the Pt(111)/single-layer GeS contact was studied in ML-r2SCAN+rVV10, where its W_ad (unrelaxed) equals 2.30 J/m^2.
Within ML-r2SCAN+rVV10, a Ta3AlC2(0001) (P63/mmc)/RbLaO2(10-14) (R-3m) stack (remark: this method failed a lab check) is found to have an interfacial work of separation of 1.29 J/m^2.
Within ML-DFT-r2SCAN, tetragonal Ga3Cr2 [#116] is found to have an E_form of -0.03 eV atom⁻¹.
Within ML-r2SCAN+U+rVV10 and PBEsol+U, rhombohedral HfInScS5 [#160] is found to have a low-frequency dielectric constant of 17.9.
a-Ta0.39Al0.33B0.28Ox was studied in ML-r2SCAN+rVV10 (remark: a learned potential made the glass), where its ρ equals 5.07 g/cc.
PbZrO3/PbGeO3 grown on AgTaO3(001) was studied in an ML model of a dielectric-dependent hybrid + SOC (remark: this method failed a lab check), where its conduction band step from the first layer to the second layer equals -2.54 eV.
amorphous Mo87W13 oxide was studied in ML-r2SCAN+rVV10 (remark: a learned potential made the glass), where its energy of formation equals -2.21 eV atom⁻¹.
rhombohedral InRhSrBa [#160] was studied in ML-r2SCAN+rVV10, where its free-carrier plasma frequency equals 2.79 eV.
Within ML-DFT-r2SCAN, amorphous As58Ti29Sc13 oxynitride with 20% N (remark: a learned potential made the glass) is found to have a ΔE_f of -2.06 eV atom⁻¹.
amorphous Hf45Zr42Ti13 oxide was studied in ML-r2SCAN+rVV10 (remark: a learned potential made the glass), where its energy of formation equals -3.65 eV atom⁻¹.
orthorhombic Ga4Sr3Ge4(011) [#71] was studied in ML-DFT-r2SCAN, where its work function Φ equals 2.87 eV.
Within ML-r2SCAN+rVV10, trigonal Ga6RbGe [#164] is found to have an E_form of -0.10 eV atom⁻¹.
Within ML-r2SCAN+rVV10, a Cr(110) (Im-3m)/Li(110) (Im-3m) stack (remark: this method failed a lab check) is found to have an interfacial work of separation of 2.20 J/m^2.
Within ML-r2SCAN+rVV10 with HSE06 band edges, the K2Te(111) (Fm-3m)/Cu2O(110) (Pn-3m) heterojunction, lattice match 2 is found to have a valence band step from the substrate to the film of -0.68 eV.
Within ML-r2SCAN+U, the (10-10) surface of MgMnGe2O6 [P-3m1] is found to have a surface formation energy of 1.14 J/m^2.
a-Al0.67Sc0.24Si0.09Ox was studied in ML-r2SCAN with HSE06's shift (remark: a learned potential made the glass; this method failed a lab check), where its predicted Tauc gap equals 5.97 eV.
BaBiTe2F [P4/nmm] was studied in ML-DFT-HSE06, where its predicted bandgap energy equals 0.74 eV.
Within ML-DFT-r2SCAN, monoclinic Ga2In2Mg2N [#12] is found to have a bulk modulus B_0 of 60 GPa.
Si and V on each other's sites in CaTi3VSiN3 [Cmcm] (charge: 0) was studied in ML-DFT-r2SCAN, where its E_f (close antisite pair) equals 3.30 eV.
An O substitutional on Ge (OGe) in tetragonal SnMg2GeP4 [#82] was studied in ML-DFT-HSE06 (remark: further charges may be stable), where its (-/0) level relative to the valence band maximum equals 1.65 eV.
the CdS(11-20) (P63mc)/Si3Ge(112) (P-4m2) [diamond structure (110)] heterojunction was studied in ML-r2SCAN+rVV10 with HSE06 band edges, where its valence band step from the substrate to the film equals -1.64 eV.
a-In0.55H0.28Co0.17 (ρ = 1.881 g/cm³) was studied in ML-r2SCAN+rVV10 (remark: a learned potential made the glass), where its energy of formation equals 0.11 eV atom⁻¹.
Within ML-DFT-r2SCAN, Zr4C3 [R-3m] is found to have a ρ(300 K) of 27.2 μΩ cm.
Within ML-r2SCAN+rVV10, a LaTaO4(100) (P21/c)/SiO2(10-10) (P3221) stack (remark: this method failed a lab check) is found to have an interfacial work of separation of 2.57 J/m^2.